Formula	Space group	Functional	Interband ε2 (2 eV)
Hf2In2Tm3	Cmmm	ML-r2SCAN meta-GGA	18.8
Mn4RbSe8	R-3m	ML-r2SCAN meta-GGA	7.2
Ga2Ir3Ag	P6/mmm	ML-r2SCAN meta-GGA	15.6
MoW6Nb	Cmmm	ML-r2SCAN meta-GGA	24.7
AlPt7Ca2P3	I-4m2	ML-r2SCAN meta-GGA	21.7
LaCoPd	P-3m1	ML-r2SCAN meta-GGA	21.4
Sn3AlInN4	P-6	ML-r2SCAN meta-GGA	6.8
Mn2In3PtY3	P-62m	ML-r2SCAN meta-GGA	18.4
AuNiLa2	Amm2	ML-r2SCAN meta-GGA	16.8
Fe6Sc4La2Ge5	I4/mmm	ML-r2SCAN meta-GGA	17.0
Au5AgMg3	P6_3/mcm	ML-r2SCAN meta-GGA	8.8
Au4Pd4Ba3	C2/m	ML-r2SCAN+rVV10	13.6
Rh2Ru	Immm	ML-r2SCAN meta-GGA	39.2
PdGeAs4	P2_1/c	ML-r2SCAN meta-GGA	30.0
PtPbTe	P2_13	ML-r2SCAN meta-GGA	27.0
MgErSi4	C2/m	ML-r2SCAN meta-GGA	21.5